Compound & Symmetry & System & Theory & Remark & Result \\
\hline
CdTe$_2$ & Pnnm, orthorhombic & (201) face & ML-r2SCAN+rVV10 & - & specific surface energy 0.4 J/m² \\
DyTm3O6 & Ia-3 & - & ML-r2SCAN & - & formation energy from the elements -3.9 eV atom⁻¹ \\
MnAlNi$_2$Ir$_7$Ru & P4/mmm, tetragonal & - & ML-r2SCAN & - & formation energy from the elements -0.2 eV atom⁻¹ \\
P63/mmc Hf(0001) on Pnma Ru4Si3(001) & - & - & ML-r2SCAN+rVV10 & this method failed a lab check & ideal work of separation (W$_{sep}$) 4.8 J/m² \\
monolayer PdS$_2$ supported on NbS$_2$ & - & - & ML-r2SCAN+rVV10 & - & unrelaxed W$_{sep}$ 0.3 J/m² \\
Sr$_{0.5}$Pb$_{0.5}$Hf$_{0.5}$Ti$_{0.5}$O$_3$–AgNbO$_3$ heterointerface on a (001) PrScO$_3$ substrate & - & - & an ML model of a dielectric-dependent hybrid+SOC & this method failed a lab check & E$_v$(Sr$_{0.5}$Pb$_{0.5}$Hf$_{0.5}$Ti$_{0.5}$O$_3$) - E$_v$(AgNbO$_3$) 0.1 eV \\
TiOs on BeTe(110) & - & - & ML-r2SCAN & - & specific interfacial energy 1.4 J/m² \\
fcc Ni(111)/rhombohedral ZnPdF$_6$(01-12) Schottky contact & - & - & ML-r2SCAN+rVV10 with HSE06 band edges & this method failed a lab check & φ$_{Bn}$ 0.7 eV \\
Hf$_3$Cu$_6$W$_3$Se$_5$S$_4$ & P4/nmm, tetragonal & - & ML-vdW-DF-cx & - & estimated band-gap energy 0.0 eV \\
Na$_2$Ti$_{12}$O$_{25}$ & P1, triclinic & - & ML-HSE06 & without LO-TO splitting & highest-frequency Γ mode without LO–TO splitting 961 1/cm \\
amorphous Sn47In35Zr18 oxide & - & - & ML-r2SCAN+rVV10 & a learned potential made the glass & elastic modulus (E) 122 GPa \\
hexagonal Nb$_3$S$_4$(10-10) deposited on 4H-CdBr$_2$(0001) [4H polytype] & - & - & ML-r2SCAN+rVV10 & this method failed a lab check & ideal work of separation (W$_{sep}$) 0.5 J/m² \\
amorphous zirconium aluminum hafnium silicon oxynitride (Zr$_{0.76}$Al$_{0.1}$Hf$_{0.1}$Si$_{0.04}$O$_{0.876}$N$_{0.716}$) & - & - & ML-r2SCAN+rVV10 & a learned potential made the glass & formation energy per atom (E$_{form}$) -2.7 eV atom⁻¹ \\
Pd(111) bonded to Li$_2$O(110) (antifluorite structure) & - & - & ML-r2SCAN+rVV10 & this method failed a lab check & separation work 1.3 J/m² \\
LiCu$_5$Ge$_3$ & Cmmm, orthorhombic & - & ML-r2SCAN & - & plasma frequency ω$_p$ 6.0 eV \\
Hf$_3$C$_2$O & C2/m, monoclinic & - & ML-PBEsol & - & rigidity modulus 163 GPa \\
GaAs–amorphous Hf$_{0.6}$Ga$_{0.4}$O$_{1.8}$ interface & - & - & ML-r2SCAN with hybrid band edges & a learned potential made the glass; this method failed a lab check & E$_c$(Hf$_{0.6}$Ga$_{0.4}$O$_{1.8}$) - E$_c$(GaAs) 1.5 eV \\
Ba6Y3Cu9O20 & Pmmm & neutral Y vacancy, Y-rich & ML-r2SCAN & - & E$_f$ 11.2 eV \\
amorphous Al$_{0.43}$Si$_{0.36}$Mg$_{0.12}$Ta$_{0.09}$O$_x$ & - & - & an ML model of a learned potential & - & density ρ 3.1 g/cm^3 \\
BaInAlO4 & R3m & In vacancy & ML-HSE06 & further charges may be stable & (1+/0) level relative to the valence band maximum 1.0 eV \\
hexagonal BaAgSb(10-12) deposited on orthorhombic W$_2$C(010) & - & - & ML-r2SCAN+rVV10 & this method failed a lab check & ideal work of separation (W$_{sep}$) 2.3 J/m² \\
platinum & - & dilute limit of Cu doping & ML-r2SCAN & - & heat of solution ΔH$_{sol}$ from the pure element -0.4 eV \\
ScInSe$_2$ & R-3m, rhombohedral & bismuth dopant on a selenium site & an ML model of the study of a defect (r2SCAN+rVV10, against HSE06's band edges) & further charges may be stable & defect formation energy for a midgap Fermi level, minimized over the allowed atomic chemical potentials 0.8 eV \\
Sc3Pd4Ga2 & Cmcm & - & ML-r2SCAN & - & bulk modulus B 123 GPa \\
hexagonal GaN(11-20)/rhombohedral RbNdSe$_2$(0001) & - & - & ML-r2SCAN+rVV10 with HSE06 band edges & 4f levels left out & E$_v$(GaN) - E$_v$(RbNdSe$_2$) -2.8 eV \\
cubic LaN(100) deposited on monoclinic HfSe$_3$(001) & - & - & ML-r2SCAN+rVV10 & this method failed a lab check & ideal work of separation (W$_{sep}$) 0.8 J/m² \\
KVO$_2$ & P-6m2, hexagonal & (0001) face & ML-r2SCAN & - & ionization energy 2.3 eV \\
YMg$_5$SiH & P4/nmm, tetragonal & - & ML-r2SCAN+D3 & - & estimated band-gap energy 0.0 eV \\
amorphous B42C24H19Si15 at 1.914 g/cm³ & - & - & ML-r2SCAN & a learned potential made the glass & static relative permittivity ε$_r$ 10 \\
Au$_6$BeSi$_4$Al & P2$_1$, monoclinic & - & ML-r2SCAN & - & rigidity modulus 33 GPa \\
Mg2RhIrO6 & R3 & - & ML-r2SCAN & - & rigidity modulus 86 GPa \\
cubic SiC$_2$N$_4$(111)/tetragonal BiOF(001) & - & - & ML-r2SCAN+rVV10 with HSE06 band edges & - & E$_v$(SiC$_2$N$_4$) - E$_v$(BiOF) 0.9 eV \\